# Neural-network predictions for known or invented materials

According to ML-r²SCAN, Ca6ZnIn3 (012) in P21/m has a surface energy γ of 0.7 J/m².

According to ML-r²SCAN+rVV10, HgZn2TeSe2 (001) in Cmc21 has a surface energy γ of 0.4 J/m².

At the ML-vdW-DF3-opt2 level, pentavanadium octasulfide (0001) in P3m1 shows a surface energy γ of 0.7 J/m².

According to ML-r²SCAN, FMnP (11-23) in R-3m has a surface energy γ of 0.3 J/m².

At the ML-r²SCAN level, the (001) surface of Li3La7Ge2S8 in P-1 shows a surface energy γ of 0.6 J/m².

According to ML-r²SCAN, Zr4AgAuN2 (001) in Amm2 has a surface energy γ of 1.6 J/m².

According to ML-r²SCAN+rVV10, Tl2InAlP4 (102) in I-4 has a surface energy γ of 0.8 J/m².

At the ML-r²SCAN+U level, SrGe(SeO4)2 (2-1-112) in R-3 shows a surface energy γ of 0.4 J/m².

According to ML-r²SCAN, Sc3Cu6SiSn3Ru6 (111) in P2/m has a surface energy γ of 1.7 J/m².

According to ML-r²SCAN, ZnY2Ga3 (001) in Cmcm has a surface energy γ of 1.2 J/m².

At the ML-r²SCAN+rVV10 level, CsMgTeBr (001) in P-42m shows a surface energy γ of 0.2 J/m².

According to ML-r²SCAN, the (100) surface of ZnBaSe2 in Pmc21 has a surface energy γ of 0.5 J/m².

At the ML-r²SCAN level, CaSc4Al (0001) in P-6m2 shows a surface energy γ of 1.0 J/m².

According to ML-r²SCAN+rVV10, Ca2SeCl2 (0001) in P-3m1 has a surface energy γ of 0.1 J/m².

According to ML-r²SCAN+rVV10, the (01-1) surface of CuC4N10H10Cl2 in P-1 has a surface energy γ of 0.2 J/m².

At the ML-r²SCAN level, the (-112) surface of C8H9NO2S in P-1 shows a surface energy γ of 0.1 J/m².

At the ML-r²SCAN+rVV10 level, C5H11PN2F4 (101) in P-1 shows a surface energy γ of 0.1 J/m².

At the ML-r²SCAN level, NaInMo2O8 (001) in C2/c shows a surface energy γ of 0.6 J/m².

At the ML-r²SCAN+rVV10 level, IrAg2Bi2 (213) in I4/mmm shows a surface energy γ of 0.8 J/m².

According to ML-r²SCAN, Ca7Si (001) in P-4m2 has a surface energy γ of 0.5 J/m².

According to ML-r²SCAN, Pb2S (10-1) in C2/m has a surface energy γ of 0.2 J/m².

According to ML-r²SCAN+rVV10, the (110) surface of CsLa2CuSe4 in Cmcm has a surface energy γ of 0.6 J/m².

At the ML-r²SCAN level, KCu7S4 (1-20) in P1 shows a surface energy γ of 0.3 J/m².

At the ML-r²SCAN+rVV10 level, the (110) surface of La3Sb2S in Immm shows a surface energy γ of 0.8 J/m².